{"formula": "La3Al4Pd7Ru2", "sg": "P321", "xc": "ML-r²SCAN", "unscreened plasma frequency [eV]": 2.5}
{"formula": "CaSnIn2", "sg": "P4/mmm", "xc": "ML-r²SCAN", "unscreened plasma frequency [eV]": 7.3}
{"formula": "rhombohedral HfMoC2", "sg": "R3m", "xc": "ML-r²SCAN", "unscreened plasma frequency [eV]": 1.2}
{"formula": "orthorhombic Sr3Nb2As4", "sg": "Pnma", "xc": "ML-r²SCAN", "unscreened plasma frequency [eV]": 1.1}
{"formula": "orthorhombic Y3Si", "sg": "Pnma", "xc": "ML-r²SCAN", "unscreened plasma frequency [eV]": 1.2}
{"formula": "Co13Au2", "sg": "P-1", "xc": "ML-r²SCAN", "unscreened plasma frequency [eV]": 5.6}
{"formula": "ZrTiAlNi3Au3", "sg": "P1", "xc": "ML-r²SCAN", "unscreened plasma frequency [eV]": 2.8}
{"formula": "triclinic CoAg4Au7", "sg": "P-1", "xc": "ML-r²SCAN", "unscreened plasma frequency [eV]": 5.1}
{"formula": "trigonal BaMg4ScB3Pd", "sg": "P3m1", "xc": "ML-r²SCAN", "unscreened plasma frequency [eV]": 3.9}
{"formula": "trigonal Y4In7Pt4Rh6", "sg": "P-31m", "xc": "ML-r²SCAN", "unscreened plasma frequency [eV]": 3.3}
{"formula": "tetragonal Ca4SmZn", "sg": "P4/mmm", "xc": "ML-r²SCAN", "unscreened plasma frequency [eV]": 2.6}
{"formula": "rhombohedral Na3SbNp3S8", "sg": "R-3m", "xc": "ML-r²SCAN", "unscreened plasma frequency [eV]": 1.0}
{"formula": "Pd2Nb3Te6", "sg": "Cmc21", "xc": "ML-r²SCAN", "unscreened plasma frequency [eV]": 1.7}
{"formula": "monoclinic Mn3Pt4Ag", "sg": "C2/m", "xc": "ML-r²SCAN", "unscreened plasma frequency [eV]": 3.5}
{"formula": "tetragonal La6Mg3Zn6Pd2Rh", "sg": "I4/mmm", "xc": "ML-r²SCAN", "unscreened plasma frequency [eV]": 2.9}
{"formula": "orthorhombic Nb2Ag4Bi2Se13", "sg": "Cmcm", "xc": "ML-r2SCAN+rVV10", "unscreened plasma frequency [eV]": 1.4}